Machine-learning estimates, not calculations

We ran surrogate HSE06 on the Hf_Si substitutional defect with the P_N substitutional defect as its nearest neighbour in β-Si3N4 (remark: shallow levels aren't counted) and found that its CBM-referenced depth of ε(+1/0) is 4.54 eV.
When a complex of tin replacing silicon and vanadium at an interstitial site in 4H-silicon carbide is calculated with surrogate HSE (remark: shallow levels aren't counted), the transition level below conduction band (0/-1) is 0.12 eV.
When Si substituting for In adjacent to the Ag-on-In substitution in CuAu-I ordered InGaAs2 (P-4m2) (an ordered alloy) is calculated with ML-predicted HSE06 (remark: shallow levels aren't counted), the E_C − ε(0/-1) is 0.43 eV.
We ran ML-estimated HSE06 on a copper atom occupying a germanium site beside aluminum replacing a germanium atom in rutile GeO2 (remark: shallow levels aren't counted) and found that its CBM-referenced depth of ε(-2/-3) is 1.83 eV.